Learned estimates of DFT results for possibly hypothetical materials:

ML-r2SCAN+rVV10 gives AgMg(110) deposited on orthorhombic perovskite-type CaTiO3(100) (remark: this method failed a lab check) a work of separation of 1.14 J m-2.

ML-r2SCAN+rVV10 predicts that Cd(0001) deposited on sinoite-type Si2N2O(110) (remark: this method failed a lab check) has a work of separation of 1.01 J m-2.

ML-r2SCAN+rVV10 predicts that Ni(111) on CoSi(110) (FeSi structure) (remark: this method failed a lab check) has a work of separation of 3.91 J m-2.

ML-r2SCAN+rVV10 gives K(110) deposited on Ca-ended orthorhombic perovskite-type CaSnO3(010) (remark: this method failed a lab check) a work of separation of 0.47 J m-2.

ML-r2SCAN+rVV10 gives Fe(110) on WSi2(101) (molybdenum disilicide structure) (remark: this method failed a lab check) a work of separation of 4.23 J m-2.

ML-r2SCAN+rVV10 gives Ga(010) deposited on Sr-ended orthorhombic perovskite-type SrHfO3(010) (remark: this method failed a lab check) a work of separation of 0.97 J m-2.

ML-r2SCAN+rVV10 gives Ti(0001) deposited on TiSi2(111) (C49 type) (remark: this method failed a lab check) a work of separation of 4.20 J m-2.

ML-r2SCAN+rVV10 gives Pd(111) on B-ended NbB2(0001) (aluminium diboride structure) (remark: this method failed a lab check) a work of separation of 4.04 J m-2.